Neural-network predictions for materials that may not exist.

Task: estimate the ML-r²SCAN result for intermetallic Sc₂Zn₃Ga₅Au₃ (Pm, No. 6).
Answer: formation energy -0.40 eV per atom